At the ML-r²SCAN with spin–orbit coupling level, rhombohedral GaAg2FrF6 (R-3) shows a conduction-band spin-splitting constant α of 0.0000 eV Å.
According to ML-r²SCAN, monoclinic K2GeO2N2H4 (P2_1/c) has a minimum phonon thermal conductivity of 0.93 W/mK.
According to ML-r²SCAN+rVV10, trigonal LaAs4Se7 (P-3m1) has a free-carrier plasma energy without interband screening of 2.06 eV.
At the ML-r²SCAN level, rhombohedral AlSr4P2H9 (R-3) shows a theoretical density of 2.97 g/cm³.
At the ML-r²SCAN level, orthorhombic Fe5Hf2C4 (Fmmm) shows a ρλ product along the least favorable axis of 22.4 ×10⁻¹⁶ Ω m².
According to ML-r²SCAN, Ru2In2Sn (P4/mbm) has an elastic anisotropy index Aᵁ of 0.41.
At the ML-r²SCAN level, orthorhombic Na3PMoS3 (Cmc2_1) shows an optical birefringence of 0.172.
At the ML-r²SCAN level, rhombohedral Cd6HoS8 (R-3) shows a ρλ product along the least favorable axis of 78 ×10⁻¹⁶ Ω m².
At the ML-r²SCAN+rVV10 level, trigonal V2CTe2 (P-3m1) shows an imaginary part of the interband dielectric function at 1.25 eV of 20.4.
According to ML-r²SCAN, the (001) surface of Cu2ZnGeSe4 (I-42m) has an estimated Eg,surf of 0.13 eV.
According to ML-r²SCAN and HSE06, orthorhombic Re2Ba5O10 (C222_1) has a max. shear d coefficient of 3.27 pC/N.
At the ML-r²SCAN level, trigonal Au6Sr2Ge (P-3m1) shows a reflectivity for light of wavelength 450 nm of 62.2 %.
At the ML-r²SCAN level, tetragonal MgZn4Cu15 (P4/mmm) shows a ratio of absorption cross-section to particle volume for a small sphere suspended in water at wavelengths of 700 to 1350 nm of 0.566 μm²/μm³.
According to ML-r²SCAN with spin–orbit coupling, triclinic V3NdBa3C3O18 (P-1) has a conduction-band spin-splitting constant α of 0.0000 eV Å.
At the ML-r²SCAN+rVV10 and r²SCAN level, monoclinic In3Na5SiSe9 (Cc) shows a largest effective e31 of a substrate-clamped film of 0.48 C/m².
At the ML-r²SCAN level, orthorhombic MgSi (Pnma) shows a solar absorptance of an opaque sample of 47.4 %.